A fitted model's guesses (not calculations):

| formula | symmetry | method | ΔE to next CB [eV] |
|---|---|---|---|
| Li2PbO2 | I4/mmm, no. 139 | ML-r²SCAN | 1.82 |
| Rb2Co2SbAsO8 | P-1 | ML-r²SCAN | 0.84 |
| CaNd4Sc2TeSe9 | Pnma, no. 62 | ML-r²SCAN | 0.07 |
| PbCeV2O8 | I-4m2, no. 119 | ML-r²SCAN | 0.05 |
| Si6H14Cl4N2Pd | P-1, no. 2 | ML-r2SCAN+rVV10 | 0.53 |
| K3Ba3TeH3Se6O27 | P-1 | ML-r²SCAN | 0.57 |
| Sr3P6O6N8 | P-3, no. 147 | ML-r²SCAN | 0.42 |
| AgZnAuSiS4 | I-4, no. 82 | ML-r2SCAN+rVV10 | 1.66 |
| In3Ta6SBr17 | C2/c | ML-r2SCAN+rVV10 | 0.02 |
| CaSc2S4 | Pnma | ML-r²SCAN | 0.15 |
| C9H14Br2O2 | P-1, no. 2 | ML-r2SCAN+rVV10 | 0.07 |
| AlH2SBr3 | Pmn21 | ML-r2SCAN+rVV10 | 0.17 |